Machine-learning estimates for known or invented materials:

[ML-r2SCAN] SnRbCsTeS2 (C2/m): high-frequency dielectric constant = 3.94
[ML-r2SCAN with HSE06 band edges] Si (111) with a Ti3Sb overlayer, with segregated Cl (remark: this method failed a lab check): Schottky barrier Φ_n = 0.32 eV